Surrogate-model predictions

## monoclinic HfO2 (space group P21/c), Sn atom occupying a Hf site paired with an extra, interstitial H atom
estimated HSE06 results
remark: shallow levels aren't counted
ε(+1/-1) − E_V: 3.9 eV

## β-Ga2O3 (space group C2/m), P_O-Re_Ga complex
ML-estimated HSE06 results
remark: shallow levels aren't counted
location of ε(0/-1) above the valence band edge: 3.96 eV